Neural-network predictions for possibly hypothetical materials

- hexagonal yttrium rhodium germanide (YRh2Ge) (P6_3/mmc, hexagonal): ML-DFT-r2SCAN shear modulus 65 GPa
- orthorhombic Mg7GeN6 (Pbcn, orthorhombic): ML-DFT-r2SCAN mean electron mass 0.246 electron masses
- orthorhombic strontium molybdenum nitride (SrMoN2) (Pbcm, orthorhombic): ML-r2SCAN and PBEsol+U electronic permittivity 17.2
- tetragonal SnBiSbO6 (P4_2nm, tetragonal): ML-DFT-r2SCAN hole mass 1.22 m_e
- amorphous Ta53Bi20Mg15Nb12 oxide: ML-r2SCAN+rVV10 (remark: a learned potential made the glass) formation energy -2.76 eV/atom
- TaGe2(0001) (P6_222)/MoS2(0001) (P6_3/mmc) stack: ML-r2SCAN+rVV10 (remark: this method failed a lab check) work of separation 0.77 J/m²
- orthorhombic GaZn3S4Cl (Cmc2_1, orthorhombic): ML-r2SCAN+rVV10 hole mass 1.24 m_e
- a-Ta0.53Zr0.47O2.265: ML-r2SCAN+rVV10 (remark: a learned potential made the glass) Young's modulus 112 GPa
- Cd3Y2Se6 (C2221): ML-r2SCAN and r2SCAN+rVV10 static permittivity 13.4
- a-Sr0.7Al0.3O0.84N0.21/InGaP2 gate stack: ML-r2SCAN with hybrid band edges (remark: a learned potential made the glass; this method failed a lab check) electron barrier 0.98 eV
- orthorhombic strontium beryllium tin phosphide (SrBeSn2P4) (Pmma, orthorhombic), substitutional Al on the Sr site (Al_Sr), optimal growth conditions for forming the defect: ML-r2SCAN with HSE06 band edges (remark: further charges may be stable) formation energy with Fermi level in mid gap 1.89 eV
- amorphous Sc0.7Hf0.3O1.65 on GaN: ML-r2SCAN with hybrid band edges (remark: a learned potential made the glass; this method failed a lab check) electron barrier 1.76 eV
- a-Si0.56B0.39Na0.05O1.73: ML-r2SCAN+rVV10 (remark: a learned potential made the glass) formation energy -2.80 eV/atom
- BaCr2(SeO3)4 (P-1): ML-r2SCAN+U energy of formation -1.65 eV per atom
- a-Ba0.56Ga0.38In0.06O1.22: ML-r2SCAN+rVV10 (remark: a learned potential made the glass) density 5.44 g/cm³
- cubic Sn (Pm-3m, cubic), neutral single vacancy (V_Sn), Sn-rich: ML-r2SCAN+rVV10 defect formation energy 0.57 eV
- orthorhombic hafnium zirconium nitride (Hf2ZrN4) (Cmcm, orthorhombic): ML-HSE06 with spin-orbit coupling where it matters, averaged at 300 K, over all directions mean hole mass in HSE06 0.81 mₑ
- Ca in Rh at 650 K: ML-DFT-r2SCAN free energy of segregation to grain boundaries -1.21 eV
- Mn3Fe3C (P21/m), C migration by the vacancy mechanism, path: the easiest: ML-r2SCAN on a learned potential's paths migration barrier 1.83 eV
- CeO2(110)/Pt(111) interface: ML-r2SCAN+rVV10 with HSE06 band edges electron barrier 1.20 eV
- two-layer CoS: ML-r2SCAN+rVV10 (remark: this method failed a lab check) work of separation 0.412 J/m²
- monoclinic Ga2Si2O7 (P2_1/c, monoclinic), substitutional vanadium on the Ga site: ML-r2SCAN with HSE06 band edges (remark: further charges may be stable) transition level above valence band (+1/0) 2.79 eV
- tetragonal scandium tin carbide (Sc7Sn3C2) (I4/mmm, tetragonal), (100) surface plane: ML-DFT-r2SCAN adsorption energy of NH3 by r2SCAN -1.32 eV
- rhombohedral strontium tin oxide (Sr4SnO6) (R-3c, rhombohedral): ML-PBE0 electronic permittivity 3.47